Formula; Space group; Method; Remark; Predicted onset above band gap [eV]
Pr₃Mn₃NbS₃O₇; I4̄m2; ML-r²SCAN shifted to the HSE06 gap; 4f levels left out; 0.34
NaNb₂PS₁₀; Pca2₁; ML-r²SCAN+rVV10 shifted to the HSE06 gap; -; 0.09
B₂₈H₄₆Li₂N₄; P1̄; ML-r²SCAN+rVV10 shifted to the HSE06 gap; -; 0.08
ScGa5(BO3)6; P-3; ML-r²SCAN shifted to the HSE06 gap; -; 0.10
SrCa₃Mn₂O₈; P4mm; ML-r²SCAN+U shifted to the HSE06 gap; -; 0.37
Ca₂ZrRuO₆; I4/mmm; ML-r²SCAN+U shifted to the HSE06 gap; -; 0.74
Na2ReCl5F; I4mm; ML-r²SCAN+rVV10 shifted to the HSE06 gap; -; 0.39
Be₂Ag₄Bi₆S₁₃; Pmc2₁; ML-r²SCAN shifted to the HSE06 gap; -; 0.29
Rb5ThI8Br; Pm; ML-r²SCAN+rVV10 shifted to the HSE06 gap; -; 0.18
Bi₃AsS₃; P2₁/m; ML-r²SCAN+rVV10 shifted to the HSE06 gap; -; 0.10
CrTiBr6; P-31c; ML-r²SCAN+U+rVV10 shifted to the HSE06 gap; -; 0.07
Sr₃PrAl₂O₈; P1̄; ML-r²SCAN shifted to the HSE06 gap; 4f levels left out; 0.10